Formula, Symmetry, System, Method, Remark, Result
LaHgO2, C2/m, -, ML-r²SCAN, -, electronic permittivity by r2SCAN 4.9
AgRb2As, No. 63, -, ML-r2SCAN+rVV10, without LO-TO splitting, highest zone-center phonon frequency 215 cm⁻¹
AgZn3Ba2Ge4, No. 115, "neutral vacant barium site, Ba-rich conditions", ML-r²SCAN, -, formation energy 3.9 eV
Mo9GaZn3Nb3Mn36Sc8, No. 35, -, ML-GGA-PBEsol, -, bulk modulus 204 GPa
a-Sn0.54Ga0.26Hf0.13In0.07O1.835, -, -, ML-r²SCAN, a learned potential made the glass, static dielectric constant 15
AlAu9In2, C2/m, "Al and In on each other's sites, charge: 0", ML-r²SCAN, -, energy to exchange two nearby atoms -0.1 eV
a-Zr0.24P0.26Te0.5, -, -, ML-r2SCAN+rVV10, a learned potential made the glass, Young's modulus 31 GPa
interface between terbium and boron arsenide (001), -, -, ML-r²SCAN, -, interface energy -1.9 J/m²